Au2 Cu2 Se4 Si1 (I222) (temperature: 300) was studied in ML-r²SCAN, where its mean lattice thermal conductivity with one isotope of each element at 300 K by the Boltzmann equation in r2SCAN equals 1.02 W/(m K). Within ML-HSE06, a (10-10)-oriented As1 Nb1 O15 Sn9 surface (P63) (from the bulk band edges) is found to have an ionization energy of 5.81 eV. Cu1 P1 S1 Zn2 (P42/nmc) was studied in ML-r²SCAN, where its hole mass equals 0.52 m_e. Within ML-r2SCAN+rVV10 on a learned potential's paths, migration of the strontium vacancy in Ga2 Mg1 Sr8 (C2/m) (path: the easiest) is found to have a migration barrier of 0.36 eV. Within ML-r²SCAN, As1 H1 Ti3 (Pm-3m) is found to have a formation energy of -0.65 eV/atom. Within ML-HSE06, Cr5 Rb1 Se8 (C2/m) is found to have an electronic permittivity of 9.7. monolayer arsenene on TiSe2 was studied in ML-r2SCAN+rVV10, where its unrelaxed work of separation equals 0.27 J/m². the Na0.5K0.5TaO3–Sr0.5Ba0.5TiO3 heterointerface on PbZr0.5Ti0.5O3(001) was studied in an ML model of a dielectric-dependent hybrid+SOC (remark: this method failed a lab check), where its hole barrier from the first layer into the second equals -0.32 eV. amorphous Ge12P10Ga72Se6 was studied in ML-r2SCAN with HSE06's shift (remark: a learned potential made the glass; this method failed a lab check), where its predicted Tauc gap equals 0.92 eV. C9H9FN2O (P-1) was studied in ML-r2SCAN+rVV10, where its hole mass equals 7.9 m_e. Ba1 F1 Te2 Y1 (P4/mmm) was studied in ML-r2SCAN+rVV10, where its formation energy equals -2.56 eV/atom. Within ML-r²SCAN, H7 Na3 Si1 (C2/m) is found to have a predicted band gap of 2.99 eV. A single gold impurity atom in aluminium (I4/mmm) was studied in ML-r²SCAN, where its heat of solution from its element equals -0.35 eV. Within ML-r2SCAN+rVV10 with HSE06 band edges, Pd(111)/Si3N4(10−10) (β-silicon nitride type) is found to have an electron barrier of 4.02 eV. amorphous La46Al46Cu8 oxide was studied in ML-r2SCAN+rVV10 (remark: a learned potential made the glass), where its density equals 5.02 g/cm³. Bi2 Ni1 Pd1 Sr1 (P4/nmm) was studied in ML-r²SCAN, where its formation energy equals -0.50 eV/atom. 1L-WSSe (Se side down) supported on NiSi2(110) was studied in ML-r2SCAN+rVV10, where its unrelaxed work of separation equals 0.36 J/m². LaY2Zr (R3m) was studied in ML-r²SCAN, where its plasma frequency equals 2.66 eV. the Ta2N(10-10)/Mg4Nb2O9(0001) interface was studied in ML-r2SCAN+rVV10 with HSE06 band edges (remark: this method failed a lab check), where its electron barrier equals 0.56 eV. P-3m1 CaMg2Sb2(0001) on R3m MoS2(0001) was studied in ML-r2SCAN+rVV10 with HSE06 band edges, where its valence offset (film less substrate) equals 1.27 eV. Fe3 Mg2 O8 Rh1 (R-3m) was studied in ML-HSE06, where its predicted band gap equals 2.51 eV. a (11-1)-oriented Cd1 Ce1 Pt4 surface (P-1) was studied in ML-r²SCAN, where its adsorption energy of S by r2SCAN equals -2.15 eV. the LaYO3–Sr0.5Ba0.5HfO3 heterointerface on K0.5Na0.5NbO3(001) was studied in an ML model of a dielectric-dependent hybrid+SOC (remark: this method failed a lab check), where its hole barrier from the first layer into the second equals 0.43 eV. Within ML-r2SCAN+rVV10, a (0001)-oriented N1 O1 Ta1 surface (R-3m) (from the bulk band edges) is found to have an ionization energy of 7.66 eV. The (001) surface of Rb2Mg3O6 (C2/m) was studied in ML-r2SCAN+U+rVV10, where its ionization energy equals 1.76 eV. Within ML-r2SCAN with HSE06 band edges, O-terminated diamond(001) contacted by Zr2Si (remark: this method failed a lab check) is found to have an electron barrier of 3.13 eV. Within ML-HSE06, Ni6TiO8 (Fm-3m) is found to have a formation energy of -1.72 eV/atom. Within an ML model of a dielectric-dependent hybrid+SOC, the BaTi0.75Hf0.25O3–KTaO3 heterointerface on KTaO3(001) (remark: this method failed a lab check) is found to have an electron barrier from the first layer into the second of 0.19 eV. Within ML-r2SCAN+rVV10, glassy SiTiOx (Si:Ti = 67:33) (remark: a learned potential made the glass) is found to have a density of 2.58 g/cm³. Within ML-r2SCAN+rVV10, Ge4H12N2O10Se2V2 (P21/c) is found to have a hole mass of 3.6 m_e. Within ML-r2SCAN+rVV10 with HSE06 band edges, the tellurium self-interstitial (Te(i)) in Ca3 Hg1 Te4 (P41212) (remark: further charges may be stable) is found to have a transition level above valence band (+1/0) of 0.34 eV. Within ML-HSE06, the sulfur vacancy (V(S)) in K1 P2 S6 Sb1 (Pmm2) (remark: further charges may be stable) is found to have a transition level above valence band (+1/0) of 0.66 eV.